# Properties predicted by machine learning for materials that may not exist (not calculations)

Compound; Symmetry; Functional; Result
Ta2S3; C2/m; ML-r2SCAN+rVV10; ħω_p 2.05 eV
orthorhombic scandium iridium silicide Sc₃Ir₃Si; Cmmm; ML-DFT-r2SCAN; ħω_p 3.44 eV
orthorhombic manganese iron phosphide Mn₃FeP₂; Pmc2₁; ML-r2SCAN+rVV10; ħω_p 1.53 eV
hexagonal intermetallic Hf₂NiAl₃; P6₃/mmc; ML-DFT-r2SCAN; ħω_p 3.17 eV
Ba10La15Cu9Ni6; P21/c; ML-DFT-r2SCAN; ħω_p 1.36 eV
monoclinic Pd₈AsTe₂; C2/m; ML-DFT-r2SCAN; ħω_p 3.67 eV
Sr6Zn3Co3Ir2; P1; ML-r2SCAN+rVV10; ħω_p 1.80 eV
cubic tin iridium boride Sn₂Ir₆B; Fm3̄m; ML-DFT-r2SCAN; ħω_p 3.84 eV
monoclinic intermetallic Mg₄Al₇Zn₃Ir₃; Pm; ML-DFT-r2SCAN; r2SCAN plasma frequency 4.32 eV
hexagonal intermetallic Ca₈Ga₂NiAu₆; P6̄m2; ML-DFT-r2SCAN; ħω_p 3.27 eV
orthorhombic intermetallic U₈VMo₂Tc; Pmmm; ML-DFT-r2SCAN; ħω_p 3.01 eV
rhombohedral Zr₂MnFeIr₂Au₂; R3; ML-DFT-r2SCAN; ħω_p 2.83 eV
orthorhombic intermetallic CaNi₆Pd₆; Immm; ML-DFT-r2SCAN; ħω_p 4.04 eV
monoclinic intermetallic Ta₂Nb₅Ni₆; Pm; ML-DFT-r2SCAN; ħω_p 2.86 eV
tetragonal intermetallic YZr₄Rh₅; P4/mmm; ML-DFT-r2SCAN; ħω_p 4.80 eV
tetragonal intermetallic Zr₂RuNi; I4/mmm; ML-DFT-r2SCAN; ħω_p 4.50 eV